Crystal & Symmetry & System & Method & Remark & (+1/0) CTL above the VBM [eV] \\
\hline
ordered ZnTe$_{0.5}$Se$_{0.5}$ & P$\bar{4}$m2 & Te$_\text{i}$ center & ML-HSE06 hybrid DFT & further charges may be stable & 0.33 \\
Sr$_{3}$P$_{4}$ & Fdd2 & O$_\text{P}$ center & ML-HSE06 hybrid DFT & further charges may be stable & 0.55 \\
LaNbO4 & C2/c & interstitial H & ML-DD-RSH-CAM & further charges may be stable & 4.76 \\
SrAg2MgV2O8 & P-3 & Mg vacancy & ML-r2SCAN with HSE06 band edges & further charges may be stable & 0.84 \\
V$_{4}$Bi$_{6}$CaO$_{20}$ & P$\bar{1}$ & W$_\text{V}$ center & ML-HSE06 hybrid DFT & further charges may be stable & 3.19 \\
In4As3P & Pmm2 & interstitial H & ML-DD-RSH-CAM & further charges may be stable & 0.69 \\
MoCaO$_{4}$ & I4$_{1}$/a & Eu$_\text{Ca}$ center & ML-HSE06 hybrid DFT & further charges may be stable & 2.86 \\
HgCu$_{2}$SiTe$_{4}$ & I$\bar{4}$2m & La$_\text{Hg}$ center & ML-r2SCAN+rVV10 with HSE06 band edges & further charges may be stable & 0.80 \\
HgCuAgSiSe$_{4}$ & I$\bar{4}$ & Sr$_\text{Ag}$ center & ML-HSE06 hybrid DFT & further charges may be stable & 0.81 \\
BaHf(BO3)2 & R-3 & P on B's site & ML-r2SCAN with HSE06 band edges & further charges may be stable & 3.16 \\
SrAs2O4 & P21/c & F on O's site & ML-HSE06 hybrid DFT & further charges may be stable & 2.97 \\
MgSe & Fm$\bar{3}$m & Se$_\text{i}$ center & ML-DD-RSH-CAM & further charges may be stable & 0.80 \\
ordered GaAs$_{0.875}$P$_{0.125}$ & F$\bar{4}$3m & V$_\text{Ga}$ center & ML-r2SCAN+rVV10 with HSE06 band edges & further charges may be stable & 0.29 \\
NaBi$_{3}$O$_{10}$P$_{2}$ & P1 & N$_\text{O}$ center & ML-r2SCAN with HSE06 band edges & further charges may be stable & 0.62 \\
ordered ZnSn$_{0.5}$Si$_{0.5}$As$_{2}$ & I$\bar{4}$ & V$_\text{Si}$ center & ML-HSE06 hybrid DFT & further charges may be stable & 0.13 \\
YIn3N4 & Cm & Y vacancy & ML-r2SCAN with HSE06 band edges & further charges may be stable & 1.30 \\